A fitted model's guesses for real and hypothetical materials

Compound & Symmetry & Theory & Permittivity at 633 nm (ε1) \\
\hline
Sn3Ca12Mg & P4/mmm & ML-r²SCAN & -4 \\
GdFe$_2$ & Fd-3m & ML-r²SCAN & -1 \\
CuMg$_3$ & Pm-3m & ML-r²SCAN & -28 \\
TiVCrMn & F-43m & ML-r²SCAN & 11 \\
InZrS2 & R3m & ML-r2SCAN+rVV10 & 4 \\
HoLa$_3$ & Pmmn & ML-r²SCAN & -11 \\
Sr$_2$Cu$_3$SnTeSe$_3$S & C2/m & ML-r2SCAN+rVV10 & 8 \\
Ti$_2$Ag$_2$Sn & R-3m & ML-r²SCAN & 0 \\
Y$_5$Bi$_4$Se & I4/m & ML-r2SCAN+rVV10 & 11 \\
AlW$_4$As$_6$ & Cmmm & ML-r²SCAN & 11 \\
Fe13Ge3 & Pm-3m & ML-r²SCAN & -3 \\
SrScGa2Cu3Ni5 & P42/mmc & ML-r²SCAN & -6 \\